Surrogate-model predictions

Task: estimate the ML-r²SCAN+rVV10 result for I4/mcm Ni2B(101) on Fd-3m ScNi2(100).
Answer: separation work 4.05 J/m2

Q: What does ML-r²SCAN+rVV10 give for Fm-3m Al(111) on Pm-3m Pd3Sn(111)?
A: The separation work is 3.29 J/m2.

Q: What does ML-r²SCAN+rVV10 give for hexagonal WB2(0001) deposited on cubic Ba3SnO(100)?
A: The separation work is 2.15 J/m2.

Task: estimate the ML-r²SCAN+rVV10 result for orthorhombic NiGe(001) deposited on orthorhombic CaTiO3(010) (remark: this method failed a lab check: work of separation).
Answer: separation work 0.97 J/m2